Surrogate-model predictions

Within surrogate r²SCAN+rVV10, V(110) on K3Sb(0001) (remark: this method failed a lab check: work of separation) is found to have a work of separation of 0.92 J/m². ZrSi2(001) on Tm2O2S(01-11) was studied in surrogate r²SCAN+rVV10 (remark: this method failed a lab check: work of separation), where its work of separation equals 1.69 J/m². Pnma Ca3SiO(110) on P-3m1 MgBr2(0001) was studied in surrogate r²SCAN+rVV10, where its work of separation equals 0.28 J/m². Within surrogate r²SCAN+rVV10, P63/mmc Be(0001) on I41/a SrWO4(001) (remark: this method failed a lab check: work of separation) is found to have a work of separation of 0.5 J/m². Fd-3m Ti2C(100) on F-43m ZnTe(100) was studied in surrogate r²SCAN+rVV10 (remark: this method failed a lab check: work of separation), where its work of separation equals 1.56 J/m². Within surrogate r²SCAN+rVV10, Sr3BiN(110) on BaZrO3(100) is found to have a work of separation of 1.61 J/m². P63/mmc Re(10-10) on P63/mmc Ti3Al(10-10) was studied in surrogate r²SCAN+rVV10, where its work of separation equals 6 J/m². Within surrogate r²SCAN+rVV10, HoAs(100) on TiC(100) is found to have a work of separation of 1.18 J/m². Ru(0001) on Ta2Te3(20-1) was studied in surrogate r²SCAN+rVV10, where its work of separation equals 1.45 J/m². Within surrogate r²SCAN+rVV10, Pnma ZrGe(010) on Fm-3m InTe(100) is found to have a work of separation of 1.37 J/m². Within surrogate r²SCAN+rVV10, Cc Cu2SiS3(010) on Fm-3m KCl(110) is found to have a work of separation of 0.36 J/m². Within surrogate r²SCAN+rVV10, ErMg(100) on CrO2(110) is found to have a work of separation of 4.76 J/m². Within surrogate r²SCAN+rVV10, ZnSiO3(100) on LiRhO2(0001) is found to have a work of separation of 2.24 J/m². Within surrogate r²SCAN+rVV10, YP(100) on MgF2(110) (remark: this method failed a lab check: work of separation) is found to have a work of separation of 0.52 J/m². AgAlTe2(110) on PtO2(010) was studied in surrogate r²SCAN+rVV10, where its work of separation equals 1.58 J/m². Within surrogate r²SCAN+rVV10, NbAs2(001) on Si(111) (remark: this method failed a lab check: work of separation) is found to have a work of separation of 2.71 J/m².